Surrogate-model predictions

1. wurtzite gallium nitride (space group P6₃mc, hexagonal), migration of the P_N–V_N pair, q=+3: ML-DFT (r2SCAN) migration barrier 3.13 eV
2. rock-salt magnesium oxide, Ag-vacancy pair (Ag_Mg–V_O): ML-estimated hybrid DFT (HSE06) complex binding energy ((Ag_Mg–V_O)²⁺ from Ag_Mg⁰ + V_O²⁺, energy released on pairing) 0.59 eV
3. TiN (space group Fm-3m), Ba migration by the vacancy mechanism, rock-salt, on N's site, paired with a vacancy of N: ML-predicted DFT (r2SCAN) migration barrier 3.51 eV
4. bixbyite indium oxide (space group Ia3̄, cubic), S-Zn pair (S_O–Zn_In): ML-hybrid DFT (HSE06) (remark: shallow levels aren't counted) charge-state transition level (3+/+) referenced to the VBM 1.42 eV
5. 4H-silicon carbide, Al-Sn pair (Al_Si–Sn_Si): ML-hybrid DFT (HSE06) (remark: shallow levels aren't counted) charge-state transition level (0/-) referenced to the VBM 0.23 eV
6. carbon (space group Fd3̄m, cubic), B-vacancy pair (B_C–V_C): surrogate hybrid DFT (HSE06) complex binding energy (E_F at midgap, energy released on pairing) 1.92 eV
7. ZB indium phosphide, As-Cr pair (As_In–Crᵢ): estimated hybrid DFT (HSE06) (remark: shallow levels aren't counted) charge-state transition level (2+/+) referenced to the VBM 0.59 eV
8. YF3 (space group Pnma), Zr migration by the interstitial mechanism, orthorhombic, charge +4: estimated DFT (r2SCAN) migration barrier 2.32 eV
9. bulk 2H-molybdenum disulfide (space group P6₃/mmc, hexagonal), Scᵢ diffusion, q=+1: estimated DFT (r2SCAN) migration barrier 1.49 eV
10. alpha-alumina (space group R3̄c, rhombohedral), Cl-Mn pair (Cl_O–Mn_Al): ML-hybrid DFT (HSE06) complex binding energy (neutral defects, energy released on pairing) 5.59 eV
11. rutile germanium dioxide (space group P4₂/mnm, tetragonal), Si-Mn pair (Si_Ge–Mnᵢ): ML-predicted hybrid DFT (HSE06) (remark: shallow levels aren't counted) charge-state transition level (+/0) referenced to the VBM 3.25 eV
12. monoclinic HfO2 (space group P21/c), interstitial Hf next to interstitial O: ML-predicted hybrid DFT (HSE06) complex binding energy (Fermi level at the host's own trapped hole's level, energy released on pairing) -1.23 eV